Calculated results with some random noise added

approximate r2SCAN gives Sb_i in the +3 charge state in SiO2 in P3221 (α-quartz) (remark: The lowest form's or the saddle's largest moves, in the smaller cell and then in HSE06, add up to over 0.8 Å, so HSE06's value is less sure) an energy barrier for diffusion (excluding formation) (along [0 0 1]) of 0.1 eV.
approximate r2SCAN gives Ta interstitial with charge +2 in Y3Al5O12 in Ia-3d (garnet, unpaired electrons: 1) (remark: By the program's test, r2SCAN's top is a crossing of two electronic states, and not a smooth saddle) a migration barrier (in all three dimensions) of 1.58 eV.
approximate r2SCAN predicts that In substituting Zn and migrating via a Zn vacancy in charge state -1 in ZnO (wurtzite) has a migration barrier (within the (0 0 1) plane) of 1.02 eV.